Bi3 La1 O16 V4 [C222, no. 21] was studied in ML-r²SCAN, where its cell volume per atom equals 14.3 Å^3/atom.
Within ML-r²SCAN, Nb1 Sb4 Ta1 [Cm, no. 8] is found to have a cell volume per atom of 22.8 Å^3/atom.